Properties predicted by machine learning for known or invented materials (not first-principles results)

Calculations on phosphorus replacing selenium in Ba2 Sc2 Se5 in C2/m with ML-DD-RSH-CAM (remark: further charges may be stable) yield a charge-state transition level (+/0) referenced to the VBM of 0.72 eV.
With ML-DFT-r2SCAN, we obtain for Ag3 Ba1 F12 in R-3c a ΔHf of -1.70 eV/atom.
With ML-DFT-r2SCAN, we obtain for the a-Al2O3–crystalline Zn3Hf interface, interfacial oxygen 7 nm⁻² (remark: a learned potential made the glass; this method failed a lab check) an effective metal work function of 4.24 eV.
With ML-B3LYP, we obtain for Ga1 Na1 O32 Ti15 in Pmm2 a clamped-ion dielectric permittivity ε(∞) of 4.29.
With ML-r²SCAN+rVV10, we obtain for Cd1 Cu2 Ge1 S2 Te2 in C2 an isotopically pure average lattice thermal conductivity at 300 K (r2SCAN, BTE) of 3.9 W/mK.
Calculations on the (001) surface of RbRu2P2 in I4/mmm with ML-DFT-r2SCAN yield a work function Φ of 1.36 eV.
With ML-DFT-r2SCAN, we obtain for Mn2 Nb1 Se6 in C2/m a predicted VBM–CBM gap of 0.00 eV.
Calculations on Hg2 Pd3 Zn1 Zr12 in I4/mmm with ML-DFT-r2SCAN yield a predicted VBM–CBM gap of 0.00 eV.